Properties predicted by machine learning (not calculations)

When Li3La2USe6 (space group C2/m) is calculated with ML-r2SCAN+rVV10, the electron band mass is 0.53 m_0. When potassium diuranate (K2U2O7) (space group P2_1/c) is calculated with ML-DFT-r2SCAN, the electron band mass is 8.4 m_0. When Cs2PtI7F (space group P-1) is calculated with ML-r2SCAN+rVV10, the electron band mass is 0.60 m_0. We ran ML-DFT-r2SCAN on nickel niobate (NiNb2O6) (space group P6_3/mcm) and found that its electron band mass is 1.93 m_0. We ran ML-r2SCAN+rVV10 on Na20Ca2Hg3As10Se40 (space group Cm) and found that its electron band mass is 0.72 m_0. When C19H13BrN2 (space group P-1) is calculated with ML-r2SCAN+rVV10, the electron band mass is 6.0 m_0. We ran ML-r2SCAN+rVV10 on Mg3ZnGa2Ag2Se8 (space group P-3m1) and found that its electron band mass is 0.146 m_0. When NaMoHfO5 (space group C2/c) is calculated with ML-r2SCAN+U, the electron band mass is 1.38 m_0. When La3ZrIn9PbO22 (space group Cmc2_1) is calculated with ML-DFT-r2SCAN, the electron band mass is 0.37 m_0. When Nd4SiO8 (space group Pnma) is calculated with ML-DFT-r2SCAN, the electron band mass is 1.22 m_0. We ran ML-r2SCAN+U on NaNp4O12 (space group P-1) and found that its electron band mass is 5.1 m_0. We ran ML-DFT-r2SCAN on In6Hg3As4S12 (space group P-1) and found that its electron band mass is 0.46 m_0.